Estimates, from a fitted model

For each compound: ML-estimated melting point T_m [kelvin]; ML-estimated bulk modulus [GPa]; ML-estimated average volume per atom [Å³]; ML-estimated Debye temperature θ_D [K]
BaK2Mg(PO4)2: 1463 71 13.49 455
B4AsCl9: 275 7.7 25.5 157